Estimates from a network trained on simulations for known or invented materials (not first-principles results)

## AlSb in P6₃mc, Ge_Al
ML-HSE06 hybrid DFT results
remark: further charges may be stable
E(-/0) - E_VBM: 1.23 eV

## (0 1 0) CoTa₃La₂Ge₄ surface in C222
ML-r2SCAN meta-GGA results
γ_surf: 1.25 J m-2

## amorphous Y65Fe29Hf6 oxide
ML-r²SCAN with HSE06's shift results
remark: a learned potential made the glass; this method failed a lab check
predicted optical band gap (Tauc): 4.37 eV

## SmSbTe in P4/nmm
ML-r²SCAN+rVV10 results
shear modulus μ: 37.7 GPa